ML-DFT-PBEsol predicts that tetragonal Cr2Ta in I4/mmm, tetragonal has a DOS at the Fermi level of 0.540 per eV per atom. ML-DFT-r2SCAN predicts that Ti5Mn3Cu2Ge4Pt in P-3m1 has a DOS at the Fermi level of 0.491 per eV per atom.